ML estimates:

According to ML-r²SCAN with HSE06 band edges, Cd substituting for Si in SrSiN2 in No. 14 (optimal growth conditions for forming the defect) (remark: further charges may be stable) has a formation energy with Fermi level in mid gap of 3.5 eV.
According to ML-r2SCAN, Pd8Sc in No. 139 has a shear modulus of 53 GPa.
According to ML-r2SCAN, ZrMn4Sn2WO13 in P-1 (at 300 K) has an isotopically pure lattice thermal conductivity of 3.1 W/(m K).
At the ML-r²SCAN with HSE06's shift level, amorphous Ge77Se23 (remark: a learned potential made the glass; this method failed a lab check) shows a predicted Tauc gap of 0.5 eV.